# Approximate values from a learned model for real and hypothetical materials (not calculations)

compound & symmetry & case & functional & remark & (0/+) CTL above the VBM [eV] \\
\hline
ZnAl2O4 & Imma & O vacancy & ML-r²SCAN with HSE06 band edges & further charges may be stable & 2.9 \\
RuS2 & Pa-3 & F on S's site & ML-r²SCAN with HSE06 band edges & further charges may be stable & 1.2 \\
SiO2 & C2/c & interstitial Au & ML-r²SCAN with HSE06 band edges & further charges may be stable & 4.8 \\
La3ScO6 & R-3 & Te_O center & ML-r²SCAN with HSE06 band edges & further charges may be stable & 1.9 \\
Mg2SnGeP4 & I-4 & In_Mg center & ML-r²SCAN with HSE06 band edges & further charges may be stable & 2.2 \\
BiCuPdS3 & P212121 & Mg on Cu's site & ML-HSE & further charges may be stable & 1.2 \\
Ag4HgSi2S7 & Cc & V_Si center & ML-HSE & further charges may be stable & 0.5 \\
ZnCdP8O22 & P2/m & F_O center & ML-r²SCAN with HSE06 band edges & further charges may be stable & 4.3 \\
TiPtGe & F-43m & As_Ge center & ML-r²SCAN with HSE06 band edges & further charges may be stable & 1.5 \\
ZnSe2 & C2/c & P on Se's site & ML-DD-RSH-CAM & further charges may be stable & 0.2 \\
PtO2 & R-3m & Cl on O's site & ML-r²SCAN+rVV10 with HSE06 band edges & further charges may be stable & 2.0 \\
BS2 & P21/c & I_S center & ML-DD-RSH-CAM & further charges may be stable & 1.8 \\
Hf7OsO16 & P1 & V_O center & ML-r²SCAN with HSE06 band edges & further charges may be stable & 1.6 \\
MgZn2Se3 & Cc & Al_Mg center & ML-HSE & further charges may be stable & 2.8 \\
La3S4O16F & P-1 & F_O center & ML-HSE & further charges may be stable & 3.4 \\
Sr3P14 & P21/c & Se_P center & ML-HSE & further charges may be stable & 1.7 \\
MgTiO3 & R-3 & Nb_Ti center & ML-r²SCAN with HSE06 band edges & further charges may be stable & 4.4 \\
Ag2MgGeO4 & I-4 & N_O center & ML-HSE & further charges may be stable & 0.2 \\
Na6Lu2MgCl12 & Pc & Cl vacancy & ML-DD-RSH-CAM & further charges may be stable & 2.3 \\
Zn2GeO4 & I-42d & Al_Zn center & ML-HSE & further charges may be stable & 4.0 \\
MgCO3 & R-3c & F_O center & ML-HSE & further charges may be stable & 4.2 \\
RbDyS2 & R-3m & Zr on Dy's site & ML-r²SCAN+rVV10 with HSE06 band edges & further charges may be stable; 4f levels left out & 2.6 \\
Ca3AlN3 & P21/c & Si on Al's site & ML-r²SCAN with HSE06 band edges & further charges may be stable & 3.5 \\
Cs3VSe4 & I-43m & Se_Cs center & ML-r²SCAN+rVV10 with HSE06 band edges & further charges may be stable & 0.8 \\
Ac4Be3Te2O15 & P21/c & V_O center & ML-r²SCAN with HSE06 band edges & further charges may be stable & 2.2 \\
LaCuOS & P4/nmm & Zr_La center & ML-HSE & further charges may be stable & 1.7 \\
YAgS2 & P-421m & Ag_i center & ML-r²SCAN+rVV10 with HSE06 band edges & further charges may be stable & 2.2 \\
Sr6Ca2Bi3PSe2 & P1 & Sb_Se center & ML-r²SCAN with HSE06 band edges & further charges may be stable & 0.0 \\
KSb & P21/c & N_Sb center & ML-HSE & further charges may be stable & 0.3 \\
Cu2MoS4 & I-42m & H_i center & ML-r²SCAN+rVV10 with HSE06 band edges & further charges may be stable & 1.1 \\
ZnSiAsP & Cc & Nb on Si's site & ML-DD-RSH-CAM & further charges may be stable & 0.4 \\
Na2ZnGeO4 & Pmn21 & Ge_Zn center & ML-DD-RSH-CAM & further charges may be stable & 5.1 \\